However they are worded, all statements below give machine-learned estimates of the named method's results, not calculations or measurements. Some random noise has been added.

Note on La on the Si sublattice as a nearest neighbour of the S interstitial in SiGe (F-43m): defect-pair binding energy (all species neutral, positive for attraction) with surrogate HSE06 is 1.5 eV.
Within surrogate HSE06, the neutral-pair binding energy (positive when the pair is more stable than its separate neutral parts) for Zn occupying one Si site and the Sb-on-Si substitution side by side in SiGe comes to 1.0 eV.
The surrogate HSE06 value of the vacancy-dopant cluster binding energy (amount by which the neutral cluster lies below all its isolated neutral parts) for a cluster of three Si substituted next to a vacancy in germanium is -0.13 eV.
The surrogate HSE06 functional places the trap binding energy (last interstitial only, all species neutral, positive if trapped) for interstitial F bound to the vacancy-dopant cluster Bi3V in Si at 2.43 eV.
The association energy (energy released on pairing, with all species neutral) that surrogate HSE06 assigns to the La-on-Ge substitution with one W atom in an interstitial position as its nearest neighbour in Ge (Fd-3m) is 2.3 eV.
Question: For a defect pair in SiGe (F-43m) with the Ba_Si substitutional defect next to O occupying one Ge site, what is the pair binding energy (energy of the isolated neutral defects minus that of the neutral pair) in surrogate HSE06? Answer: about 3.6 eV.
In the surrogate HSE06 description of a cluster of two Si and two Zn substituted next to a vacancy in germanium, the total binding energy (neutral cluster relative to all its separate neutral parts, positive if bound) is 2.13 eV.
If surrogate HSE06 is used for an extra S atom between lattice sites bound to a vacancy whose nearest neighbours include four S in germanium, the resulting interstitial binding energy (relative to the existing neutral cluster and a distant neutral interstitial, positive if bound) is 1.79 eV.
When P on a host lattice site and an extra vanadium atom between lattice sites in adjacent positions in the Si lattice is treated with surrogate HSE06, the binding energy (drop in energy from two distant neutral defects to one neutral pair) is 0.53 eV.
The surrogate HSE06 prediction for the binding energy (drop in energy from two distant neutral defects to one neutral pair) of the nearest-neighbour pair of the Zr_Si substitutional defect and Ba substituting for Si in SiGe is about 1.03 eV.
